Machine-learning estimates for possibly hypothetical materials (not simulated directly):

Calculations on Cu2BeGeS4 [I-4] with ML-r2SCAN+rVV10 yield a longitudinal wave speed c_L of 6.00 km/s. Calculations on Sm3RhO6 [No. 148] with ML-r2SCAN yield a longitudinal wave speed c_L of 5.46 km/s. With ML-r2SCAN, we obtain for MnPt6Bi [No. 123] a longitudinal wave speed c_L of 3.84 km/s. Calculations on Mg8Ti2CoPt10Au2 [P-4m2] with ML-r2SCAN yield a longitudinal wave speed c_L of 4.30 km/s. Calculations on LiPt3Cu [P3m1] with ML-r2SCAN yield a longitudinal wave speed c_L of 4.27 km/s. Calculations on Mg2FeCr3O8 [R-3m] with ML-r2SCAN yield a longitudinal wave speed c_L of 8.12 km/s. With ML-r2SCAN, we obtain for La2CuAu2 [P4/mbm] a longitudinal wave speed c_L of 3.06 km/s. With ML-r2SCAN, we obtain for AsPdB [No. 63] a longitudinal wave speed c_L of 4.74 km/s. With ML-r2SCAN, we obtain for LaCuAgSi2 [No. 119] a longitudinal wave speed c_L of 5.40 km/s. Calculations on ThSn3 [No. 61] with ML-r2SCAN yield a longitudinal wave speed c_L of 3.56 km/s. Calculations on FeCo4Ru4 [No. 139] with ML-r2SCAN yield a longitudinal wave speed c_L of 6.01 km/s. Calculations on Ca3Ir [No. 63] with ML-r2SCAN+rVV10 yield a longitudinal wave speed c_L of 3.61 km/s.